Properties predicted by machine learning for materials that may not exist (not first-principles results):

ML-DFT-r2SCAN run on In in I4/mmm, dilute Mo solute finished: heat of solution from its element = 2.15 eV
ML-r2SCAN+rVV10 with HSE06 band edges run on Cu3Au (111) on top of polar orthorhombic hafnia-structured ZrO2 (100) finished: electron barrier = 1.45 eV
ML-r2SCAN+rVV10 run on FrRbBa3IrTa3O13 in Cmcm finished: shear modulus = 64 GPa
ML-DFT-r2SCAN run on amorphous SiO2/HfO2 with an oxide layer of 75% Sr and 25% Ge (remark: a learned potential made the glass; this method failed a lab check; the HfO2 is largely crystalline) finished: threshold shift = -0.923 V
ML-r2SCAN+rVV10 run on Cmcm Ta3N5(110) on P4/nmm LaOCl(001) (remark: this method failed a lab check) finished: work of separation = 0.52 J/m²
ML-r2SCAN+rVV10 run on Mg (0001) on top of CdF2 (110) (remark: this method failed a lab check) finished: work of separation = 1.82 J/m²
ML-DFT-r2SCAN run on amorphous Ta42Mg34La24 oxynitride with 18% N (remark: a learned potential made the glass) finished: predicted gap with tail states = 3.17 eV
ML-r2SCAN and r2SCAN+rVV10 run on silicon(II) bromide in C2/c, No. 15 finished: static dielectric constant = 5.22
ML-DFT-r2SCAN run on Sb2Cs2NpS4 in C2/m, No. 12 finished: hole mass = 1.13 m_e
ML-DFT-r2SCAN run on Ni3CoTe4 in P-43m, No. 215 finished: predicted band gap = 0.00 eV
ML-r2SCAN+U run on TaMoO4 in Cmmm, (100) surface finished: ionization potential = 5.41 eV
ML-DFT-HSE06 run on YNi7SbPt7 in Cmmm, No. 65 finished: predicted band gap = 0.00 eV